The numbers that follow are not calculations or measurements: all are machine-learned estimates of what the specified method would give. Some random noise has been added.

ML-hybrid DFT (HSE06) binding energy (positive if they attract) (between neutral defects) for the vacancy–Pd complex (V_{In}–Pd_{Ga}) in CuAu-I ordered In0.5Ga0.5As (ordered alloy phase): about -0.1 eV.
The ML-hybrid DFT (HSE06) result for the E_bind (positive if bound) for neutral pair from neutral constituents of Mg on Ti's site next to interstitial Cr in rutile TiO2 (P42/mnm) is about 4.7 eV.
Checked the ML-DFT (r2SCAN) energy of segregation (dopant at the optimal interface site minus dopant in the semiconductor) for aluminum at a site normally held by Si placed at the Yb3Ge5-on-Si(111) interface (remark: an idealized interface) and got -1.0 eV.
If you need the work of separation for Sc(0001) in contact with TaN-terminated ε-Fe2N-type Ta2N(11-21) across an interface containing 4.9 atoms of fluorine per square nanometre (remark: not checked against measurements), ML-DFT (r2SCAN) gives 2.6 J/m².
The film-substrate work of separation (including relaxation, with the impurity remaining on the surface where it is more stable) that ML-r2SCAN+rVV10 assigns to Rh(001) in contact with SiO2(0001) (quartz type) across an interface containing fluorine at an areal density of 8.8 nm^-2 (remark: this method failed a lab check: a work of adhesion's change between two substrates) is about 0.39 J/m².
The short answer is that the ML-hybrid DFT (HSE06) pairing energy (neutral pair from neutral constituents, positive if bound) for a defect pair of niobium in an interstitial position and tungsten in an interstitial position (Nb_i–W_i) in disilicon dinitride oxide (Si2N2O) (Cmc2_1, orthorhombic) is 2.7 eV.
At the ML-DFT (r2SCAN) level, the interfacial work of separation (both surfaces relaxed, impurity retained by the one that binds it more strongly) for Rh(001) on rutile-type IrO2(100) with carbon at 4.7 atoms per nm² where the two meet (remark: not checked against measurements) is 1.5 J/m².
The pair binding energy (neutral defects, isolated defects minus complex) for a vacancy of Hf next to interstitial Pd in HfZrO4 (Pc, an ordered alloy), according to ML-hybrid DFT (HSE06), is 8.9 eV.
ML-hybrid DFT (HSE06) predicts the pair binding energy (isolated defects minus complex) for neutral pair from neutral constituents for the vacancy–ruthenium complex (Va(Sb)–Ru(Ga)) in GaSb to be about 1.7 eV.
